ML-r2SCAN+rVV10 predicts that C20H17NBi8S2 (space group P1) has a valence-band hole effective mass of 1.34 m_e. ML-r²SCAN gives the (010) ZnCd2Te3 surface (space group Cc) (from the bulk band edges) an ionization potential of 5.47 eV. ML-r2SCAN+U and PBEsol+U predicts that Ti2PO5 (space group P21/c) has an ε(0) of 11.7. ML-r2SCAN+rVV10 with HSE06 band edges predicts that the Ta (110)/MoS2 monolayer contact (remark: this method failed a lab check) has a Schottky barrier Φ_n of 0.88 eV. ML-r2SCAN, averaged at 300 K, over all directions gives YO2 (space group Pa-3) an average hole effective mass of 2.65 m_e. ML-r2SCAN+rVV10 with HSE06 band edges predicts that the 1T-TaS2/HfSe2 monolayer contact (remark: this method failed a lab check) has a Schottky barrier Φ_n of 0.46 eV. ML-r2SCAN+rVV10, quasi-harmonic to first order gives Ba2Bi2O2Te3 (space group C2/m) an α_V/3 at 300 K (r2SCAN) of 15.4 ×10⁻⁶ K⁻¹. ML-r2SCAN with hybrid band edges predicts that MoS2 monolayer covered by a-MgSnO3 (remark: a learned potential made the glass; this method failed a lab check) has a conduction-band offset ΔE_c (barrier for electrons) of 0.34 eV. ML-r²SCAN gives Cu and Te on each other's sites in Sc5Cu2Te (space group I4/mcm) (charge: 0) a formation energy of a pair of neighbouring anti-site defects of 1.19 eV. ML-r²SCAN gives a neutral oxygen vacancy defect in MoLa3Hf2Ru2O12 (space group P1) (O-rich conditions) a defect formation energy of 4.99 eV. ML-r²SCAN gives Ti2Co2Sb5Rh12 (space group R-3m) a Drude plasma energy ħΩ_p of 2.10 eV. ML-HSE gives a tin self-interstitial in Mg2SnO4 (space group Cmmm) (remark: further charges may be stable) an ε(+/0) − E_v of 4.08 eV. ML-r2SCAN+rVV10 with HSE06 band edges gives the WSi2 (110)/ZrS3 monolayer contact (remark: this method failed a lab check) a Schottky barrier Φ_n of 0.10 eV. ML-r²SCAN predicts that melt-quenched amorphous Si29N71 (remark: a learned potential made the glass; the modulus is about 15% above a fully relaxed glass's) has an elastic modulus of 190 GPa. ML-r²SCAN gives the ZrCr2/AlN (0001) contact a γ_int of 1.77 J/m2. ML-r2SCAN+rVV10 gives the ReB2 (10−10)–Rh (111) interface (remark: this method failed a lab check) an interfacial work of separation of 5.23 J/m2.